Estimates from a network trained on simulations for materials that may not exist (not simulated directly)

## La (space group P6₃/mmc), neutral vacancy (VLa), μ_La at the La-rich limit
ML-r2SCAN results
E_f: 1.5 eV

## CaV₂O₆ (space group C2/m), neutral Ca vacancy defect (Va_Ca), μ_Ca at the Ca-rich limit
ML-r2SCAN results
E_f: 11.3 eV